A fitted model's guesses for known or invented materials (not calculations)

When YFe₂SbN (space group No. 123) is calculated with ML-r2SCAN, the elastic constant (C66) is 58.6 GPa. We ran ML-r2SCAN on Ca2Ti4O9F2 (space group C2/m) and found that its elastic constant (C66) is 50.3 GPa. We ran ML-r2SCAN on Pr5InTa3O16 (space group P-1) and found that its elastic constant (C66) is 70.4 GPa. When CaSrF6 (space group P-1) is calculated with ML-r²SCAN+U, the elastic constant (C66) is 20.6 GPa. We ran ML-r2SCAN on Pd₇ZnP₂Te₂ (space group No. 139) and found that its elastic constant (C66) is 61.3 GPa. We ran ML-r²SCAN+rVV10 on Ca₄CoTe₅ (space group No. 82) and found that its elastic constant (C66) is 5.9 GPa. We ran ML-r2SCAN on V₃Rh₄Zn (space group No. 51) and found that its elastic constant (C66) is 106.0 GPa. When Zr₃Sr₂Rh₂As₄ (space group No. 6) is calculated with ML-r2SCAN, the elastic constant (C66) is 51.1 GPa. When Ta₃V₇Si₆ (space group No. 8) is calculated with ML-r2SCAN, the elastic constant (C66) is 134.7 GPa. We ran ML-r2SCAN on Sr₄Ni₃N₅ (space group No. 12) and found that its elastic constant (C66) is 32.5 GPa. When BaB₂C₂ (space group No. 140) is calculated with ML-r2SCAN, the elastic constant (C66) is 149.7 GPa. When TaVPt₂Sn₂ (space group No. 31) is calculated with ML-r2SCAN, the elastic constant (C66) is 64.1 GPa. We ran ML-r2SCAN on Pr₄Hf₄TiV₄Mo₇ (space group No. 111) and found that its elastic constant (C66) is 36.2 GPa. When PrNb₂Zn₅Ga₂ (space group No. 2) is calculated with ML-r2SCAN, the elastic constant (C66) is 67.6 GPa. We ran ML-r2SCAN on Tb₂Y₂Sc₆GeBi (space group No. 69) and found that its elastic constant (C66) is 42.3 GPa. When BaYPt₂ (space group No. 31) is calculated with ML-r2SCAN, the elastic constant (C66) is 31.4 GPa. When Al2Fe2AgSn (space group P4/nmm) is calculated with ML-r2SCAN, the elastic constant (C66) is 55.5 GPa. When Y₂CoSi₃ (space group No. 8) is calculated with ML-r2SCAN, the elastic constant (C66) is 75.7 GPa. We ran ML-r2SCAN on La₃AuO (space group No. 12) and found that its elastic constant (C66) is 23.0 GPa. We ran ML-r2SCAN on Sr2InTiCl5 (space group Cmc21) and found that its elastic constant (C66) is 13.5 GPa. When SrPd2In5 (space group Immm) is calculated with ML-r2SCAN, the elastic constant (C66) is 35.0 GPa. We ran ML-r²SCAN+rVV10 on Sr₂CaTi₃O₉ (space group No. 123) and found that its elastic constant (C66) is 118.6 GPa. When PdFeRhC₂ (space group No. 119) is calculated with ML-r2SCAN, the elastic constant (C66) is 102.0 GPa. When HfRuBe₅ (space group No. 123) is calculated with ML-r2SCAN, the elastic constant (C66) is 92.5 GPa. We ran ML-r2SCAN on La10Si4NF11 (space group I4/mmm) and found that its elastic constant (C66) is 39.2 GPa. We ran ML-r2SCAN on HfAl₇Cu₂₅Po₂ (space group No. 2) and found that its elastic constant (C66) is 54.0 GPa. When Ca₅As₄ (space group No. 64) is calculated with ML-r²SCAN+rVV10, the elastic constant (C66) is 28.7 GPa. When ordered InSb₀.₇₅P₀.₂₅ (space group No. 65) is calculated with ML-r²SCAN+rVV10, the elastic constant (C66) is 23.0 GPa. We ran ML-r2SCAN on Ca₆Se₅S (space group No. 12) and found that its elastic constant (C66) is 38.0 GPa. We ran ML-r2SCAN on Y₃Cu₂Ga₉ (space group No. 71) and found that its elastic constant (C66) is 60.4 GPa. When Cu4Mo6Ru5Pt5 (space group P4/mmm) is calculated with ML-r2SCAN, the elastic constant (C66) is 126.0 GPa. We ran ML-r2SCAN on Mo₂CoMg₂ (space group No. 141) and found that its elastic constant (C66) is 56.7 GPa.